These calculated values have been blurred a little, so none is exact

HfZrO4 (space group Pc), Al on Zr's site next to Mg on Hf's site, an ordered alloy / approximate DFT-HSE06 (remark: the host may rearrange around Al_Zr–Mg_Hf(0); the host may rearrange around Al_Zr–Mg_Hf(-1); Al_Zr–Mg_Hf can rearrange into a lower defect) / transition level above valence band (0/-1) 1.15 eV
α-quartz SiO₂, vacant O site neighboring Si-site As / approximate DFT-HSE06 / transition level above valence band (0/-1) 5.52 eV
AlN, vacant Al site neighboring Al-site B / approximate DFT-HSE06 (remark: B_Al–v_Al can rearrange into a lower defect) / transition level above valence band (+1/0) 0.81 eV
α-Al₂O₃, O-site N / approximate DFT-HSE06 (remark: N_O(+4) may not be converged) / transition level above valence band (+4/+3) 0.8 eV
β-Ga₂O₃ (space group C2/m), vacant O site neighboring O-site N / approximate DFT-HSE06 / transition level above valence band (+1/-1) 2.88 eV
Si, N interstitial neighboring Bi on a lattice site / approximate DFT-HSE06 / transition level above valence band (+2/+1) 0.49 eV
4H-SiC (space group P63mc), Sc on Si's site next to interstitial C / approximate DFT-HSE06 / transition level above valence band (+1/0) 1.3 eV
polar orthorhombic HfO₂ (space group Pca2₁), Hf-site Y neighboring O-site N / approximate DFT-HSE06 (remark: N_O–Y_Hf(+4) has rearranged away from the named sites; N_O–Y_Hf(+4) may not be converged) / transition level above valence band (+4/+2) 1.57 eV